1. V3Fe3Co4Au2 (P63/mmc), (20-21) surface: ML-r2SCAN r2SCAN-calculated hydrogen adsorption energy ΔE_H -0.8 eV
2. amorphous Bi60Pb26Ta14 oxide: ML-r2SCAN with HSE06's shift (remark: a learned potential made the glass; this method failed a lab check) predicted optical band gap (Tauc) 3.2 eV